amorphous GaSbS (atomic ratio Ga:Sb:S = 9:21:70) / ML-hybrid DFT (HSE06) (remark: a learned potential made the glass) / estimated gap without tail states: 1.92 eV
amorphous Si–La–O–N (28.3 at.% Si, 6.6 at.% La, 61.8 at.% O and 3.3 at.% N) / ML-hybrid DFT (HSE06) (remark: a learned potential made the glass) / estimated gap with tail states: 5.16 eV
amorphous Si–Ta–O–N (28.6 at.% Si, 7.2 at.% Ta, 42.4 at.% O and 21.8 at.% N) / ML-DFT (r2SCAN) (remark: a learned potential made the glass) / estimated gap with tail states: 2.38 eV
amorphous Si–Mg–O–N (21.7 at.% Si, 20 at.% Mg, 48.4 at.% O and 9.9 at.% N) / ML-hybrid DFT (HSE06) (remark: a learned potential made the glass) / estimated gap with tail states: 4.42 eV
amorphous La–Ga–Ta–O (19.8 at.% La, 13.3 at.% Ga, 4.9 at.% Ta and 62 at.% O) / ML-DFT (r2SCAN) (remark: a learned potential made the glass) / estimated gap with tail states: 3.95 eV
amorphous Sr–Si–Al–O (20.5 at.% Sr, 10.9 at.% Si, 10.5 at.% Al and 58.1 at.% O) / ML-hybrid DFT (HSE06) (remark: a learned potential made the glass) / estimated gap with tail states: 5.02 eV
amorphous La64Ge36 oxynitride with 33% N / ML-hybrid DFT (HSE06) (remark: a learned potential made the glass) / estimated gap with tail states: 3.61 eV
amorphous Si–La–Ta–O–N (20.7 at.% Si, 12.2 at.% La, 2.9 at.% Ta, 59.1 at.% O and 5.1 at.% N) / ML-hybrid DFT (HSE06) (remark: a learned potential made the glass) / estimated gap with tail states: 4.91 eV
amorphous Si–Al–O–N (20.5 at.% Si, 16.1 at.% Al, 60.3 at.% O and 3.2 at.% N) / ML-hybrid DFT (HSE06) (remark: a learned potential made the glass) / estimated gap with tail states: 5.12 eV
amorphous GaGeSe (atomic ratio Ga:Ge:Se = 40:8:52) / ML-r²SCAN+D3 (remark: a learned potential made the glass) / estimated gap without tail states: 1.93 eV
amorphous GeAsTeSe (atomic ratio Ge:As:Te:Se = 30:27:12:31) / ML-hybrid DFT (HSE06) (remark: a learned potential made the glass) / estimated gap without tail states: 1.65 eV
amorphous Si87Y10Sc3 oxynitride with 38% N / ML-DFT (r2SCAN) (remark: a learned potential made the glass) / estimated gap with tail states: 3.40 eV
amorphous AsSbSeS (atomic ratio As:Sb:Se:S = 15:16:6:63) / ML-hybrid DFT (HSE06) (remark: a learned potential made the glass) / estimated gap without tail states: 2.19 eV
amorphous Y–Sc–Si–Al–O (15.1 at.% Y, 12.7 at.% Sc, 6.9 at.% Si, 3.9 at.% Al and 61.4 at.% O) / ML-hybrid DFT (HSE06) (remark: a learned potential made the glass) / estimated gap with tail states: 5.35 eV
amorphous Si–Sc–Ti–Y–O–N (25.3 at.% Si, 7.1 at.% Sc, 3 at.% Ti, 1.9 at.% Y, 48.3 at.% O and 14.4 at.% N) / ML-hybrid DFT (HSE06) (remark: a learned potential made the glass) / estimated gap with tail states: 3.75 eV
amorphous As92Ti8 oxide / ML-hybrid DFT (HSE06) (remark: a learned potential made the glass) / estimated gap with tail states: 4.35 eV